ML-r²SCAN predicts that a stack with a mixed oxide of aluminum (75%) and ytterbium (25%) between amorphous SiO2 and amorphous HfO2 (remark: a learned potential made the glass; this method failed a lab check; the HfO2 is largely crystalline) has a Vth change of 0.04 V. ML-r²SCAN gives the a-SiO2/a-HfO2 interface with Be–Tm oxide interlayer (cation ratio 50:50, total cation dose 3.6×10¹⁴ cm⁻²) (remark: a learned potential made the glass; this method failed a lab check; the HfO2 is largely crystalline) a Vth change of -0.13 V. ML-r²SCAN predicts that amorphous SiO2/HfO2 with an oxide layer of 75% Ba and 25% Zr (remark: a learned potential made the glass; this method failed a lab check; the HfO2 is largely crystalline) has a Vth change of -1.13 V. ML-r²SCAN gives a stack with a mixed oxide of beryllium (75%) and lanthanum (25%) between amorphous SiO2 and amorphous HfO2 (remark: a learned potential made the glass; this method failed a lab check; the HfO2 is largely crystalline) a Vth change of -0.17 V. ML-r²SCAN gives a stack with a mixed oxide of actinium (75%) and lithium (25%) between amorphous SiO2 and amorphous HfO2 (remark: a learned potential made the glass; this method failed a lab check; the HfO2 is largely crystalline) a Vth change of -0.70 V. ML-r²SCAN gives the a-SiO2/a-HfO2 interface with CuO_x interlayer (Cu dose 3.6×10¹⁴ cm⁻²) (remark: a learned potential made the glass; this method failed a lab check; the HfO2 is largely crystalline) a Vth change of -0.50 V. ML-r²SCAN predicts that a stack with a mixed oxide of lutetium (75%) and gadolinium (25%) between amorphous SiO2 and amorphous HfO2 (remark: a learned potential made the glass; this method failed a lab check; the HfO2 is largely crystalline) has a Vth change of -0.29 V. ML-r²SCAN gives amorphous SiO2/HfO2 with an oxide layer of 75% Rb and 25% Mg (remark: a learned potential made the glass; this method failed a lab check; the HfO2 is largely crystalline) a Vth change of -1.79 V. ML-r²SCAN gives a stack with a mixed oxide of dysprosium (50%) and germanium (50%) between amorphous SiO2 and amorphous HfO2 (remark: a learned potential made the glass; this method failed a lab check; the HfO2 is largely crystalline) a Vth change of -0.20 V. ML-r²SCAN gives amorphous SiO2/HfO2 with an oxide layer of 75% Tb and 25% Ta (remark: a learned potential made the glass; this method failed a lab check; the HfO2 is largely crystalline) a Vth change of -0.29 V. ML-r²SCAN gives a stack with a mixed oxide of promethium (50%) and titanium (50%) between amorphous SiO2 and amorphous HfO2 (remark: a learned potential made the glass; this method failed a lab check; the HfO2 is largely crystalline) a Vth change of -0.28 V. ML-r²SCAN predicts that a stack with a mixed oxide of indium (75%) and protactinium (25%) between amorphous SiO2 and amorphous HfO2 (remark: a learned potential made the glass; this method failed a lab check; the HfO2 is largely crystalline) has a Vth change of -0.12 V. ML-r²SCAN predicts that a stack with a mixed oxide of aluminum (75%) and mercury (25%) between amorphous SiO2 and amorphous HfO2 (remark: a learned potential made the glass; this method failed a lab check; the HfO2 is largely crystalline) has a Vth change of -0.34 V. ML-r²SCAN gives amorphous SiO2/HfO2 with an oxide layer of 50% Sn and 50% V (remark: a learned potential made the glass; this method failed a lab check; the HfO2 is largely crystalline) a Vth change of -0.14 V. ML-r²SCAN gives a stack with a mixed oxide of boron (75%) and gallium (25%) between amorphous SiO2 and amorphous HfO2 (remark: a learned potential made the glass; this method failed a lab check; the HfO2 is largely crystalline) a Vth change of -0.07 V. ML-r²SCAN gives a stack with a mixed oxide of vanadium (75%) and holmium (25%) between amorphous SiO2 and amorphous HfO2 (remark: a learned potential made the glass; this method failed a lab check; the HfO2 is largely crystalline) a Vth change of -0.20 V.